Properties predicted by machine learning for possibly hypothetical materials (not first-principles results)

With ML-r2SCAN, we obtain for Sr₃Mn₂Al₃ (Cmcm, no. 63) a 12 component of the elastic stiffness tensor in Voigt notation of 21 GPa.
With ML-r2SCAN, we obtain for Co₃Ag₃Sn₉As₇ (Imm2, no. 44) a 12 component of the elastic stiffness tensor in Voigt notation of 48 GPa.